Learned estimates of DFT results for known or invented materials

We ran ML-r2SCAN shifted to the HSE06 gap on the lithium calcium gallium fluoride LiCa2GaF8 (Cmmm) and found that its estimated absorption onset relative to the band gap is 0.21 eV.

When Ba3RhGa3Si2 (P-62m) is calculated with ML-r²SCAN, the ħω_p (max) is 3.4 eV.